| crystal | space group | system | method | median lifetime of the phonons responsible for heat conduction [ps] |
|---|---|---|---|---|
| RuMgLaCaO6 | Pc | absolute temperature 300 K | ML-r²SCAN | 14 |
| BaSiAs2O8 | C2/m | absolute temperature 300 K | ML-r2SCAN+U | 2.2 |
| Al2Mg3Gd2O9 | Pmn21 | absolute temperature 300 K | ML-r²SCAN | 14 |
| SnSi2As3 | C2/m | absolute temperature 300 K | ML-r2SCAN+rVV10 | 44 |
| WK2O2S2 | C2/c | absolute temperature 300 K | ML-r2SCAN+rVV10 | 5 |
| CoLiF5 | C2/c | absolute temperature 300 K | ML-r2SCAN+U | 2.0 |
| TlCuZrSe3 | Cmcm | at 300 K | ML-r²SCAN | 2.4 |
| V4TlO8 | Cm | absolute temperature 300 K | ML-r2SCAN+U | 5 |
| SrAu2Se2 | I41/amd | at 300 K | ML-r2SCAN+rVV10 | 5 |
| scandium disilicate (Sc2Si2O7) | P21/m | absolute temperature 300 K | ML-r²SCAN | 9 |
| MnNa2O2 | P-3m1 | absolute temperature 300 K | ML-r2SCAN+U | 2.8 |
| ZrSnSe3 | Pnma | at 300 K | ML-r2SCAN+rVV10 | 9 |
| U3MnCs2O11 | R-3c | absolute temperature 300 K | ML-r2SCAN+U | 7 |
| Be2Lu2GeO7 | P-421m | absolute temperature 300 K | ML-r²SCAN | 18 |
| Ca2BaSb2 | P-3m1 | absolute temperature 300 K | ML-r2SCAN+rVV10 | 17 |
| VGaMgO4 | P4122 | absolute temperature 300 K | ML-r2SCAN+U | 33 |
| Sn4AuK3 | Pmmn | absolute temperature 300 K | ML-r²SCAN | 10 |
| InAs2PdO2F11 | P212121 | absolute temperature 300 K | ML-r²SCAN | 5 |
| Ag2MgTiS4 | I-4 | at 300 K | ML-r²SCAN | 6 |
| MnSiAl2O6 | R-3 | absolute temperature 300 K | ML-r2SCAN+U | 8 |
| Al2Mg3N4 | Pnna | absolute temperature 300 K | ML-r²SCAN | 7 |
| SrCaBN2H | Pnma | at 300 K | ML-r²SCAN | 6 |
| Ca2ZnSc2O6 | P-1 | absolute temperature 300 K | ML-r2SCAN+U | 3.6 |
| B2W3O12 | Pnnm | absolute temperature 300 K | ML-r²SCAN | 9 |
| Ca3LiSi3As15 | P21 | absolute temperature 300 K | ML-r2SCAN+rVV10 | 7 |
| MnLiNaO3 | C2/m | absolute temperature 300 K | ML-r2SCAN+U | 6 |
| Mg2Sr3O6 | C2/c | absolute temperature 300 K | ML-r²SCAN | 6 |
| TiSn6Rb2Cl18 | R-3 | absolute temperature 300 K | ML-r2SCAN+U | 4 |
| Ca2N2Se | P-3m1 | absolute temperature 300 K | ML-r²SCAN | 6 |
| KPS (K2S2O8) | P-1 | absolute temperature 300 K | ML-r²SCAN | 1.8 |
| AlAsS4 | I222 | at 300 K | ML-r2SCAN+rVV10 | 3.5 |
| cadmium selenide (CdSe) | P4/nmm | absolute temperature 300 K | ML-r2SCAN+rVV10 | 5 |